Estimated by a model fitted to DFT

We ran ML-predicted r²SCAN+rVV10 on Cmcm BaCu4S3(010) on R-3m RbLuS2(0001) and found that its separation work is 0.9 J/m².

We ran ML-predicted r²SCAN+rVV10 on Fm-3m VN(100) on Pm-3n Nb3Ge(110) and found that its separation work is 3.3 J/m².

When the tetragonal GeO$_2$ (110)/BaO$_2$ (001) interface is calculated with ML-predicted r²SCAN+rVV10, the separation work is 0.7 J/m².

When the ZrGe$_2$ (010)/TbAs (100) interface is calculated with ML-predicted r²SCAN+rVV10, the separation work is 1.7 J/m².

When Pm-3m YZn(100) on R-3m NaInS2(10-11) is calculated with ML-predicted r²SCAN+rVV10 (remark: this method failed a lab check: work of separation), the separation work is 2.6 J/m².

We ran ML-predicted r²SCAN+rVV10 on the HoMg (110)/TiSi (001) interface and found that its separation work is 2.5 J/m².

We ran ML-predicted r²SCAN+rVV10 on the Pt (110)/AgTcO$_4$ (112) interface (remark: this method failed a lab check: work of separation) and found that its separation work is 1.3 J/m².

We ran ML-predicted r²SCAN+rVV10 on the LaPd$_3$ (111)/Mg$_4$Ta$_2$O$_9$ (0001) interface (remark: this method failed a lab check: work of separation) and found that its separation work is 1.3 J/m².

When the HgIn (01-12)/Ba$_2$BiSbO$_6$ (11-20) interface is calculated with ML-predicted r²SCAN+rVV10 (remark: this method failed a lab check: work of separation), the separation work is 0.9 J/m².

We ran ML-predicted r²SCAN+rVV10 on the bcc W (110)/CdCN$_2$ (01-12) interface (remark: this method failed a lab check: work of separation) and found that its separation work is 1.7 J/m².

We ran ML-predicted r²SCAN+rVV10 on I41/amd TbAsO4(100) on F-43m YPtSb(110) and found that its separation work is 1.4 J/m².

When the Cu (111)/SiTe$_2$ (10-10) interface is calculated with ML-predicted r²SCAN+rVV10, the separation work is 1.4 J/m².